Machine-learning estimates (not first-principles results):

Crystal  Space group  Theory  Formation energy from the elements [eV/atom]
triclinic Li12SbFe4O3(HPO4)3(PO4)4(OH)  P1, triclinic  ML-r2SCAN+U  -2.27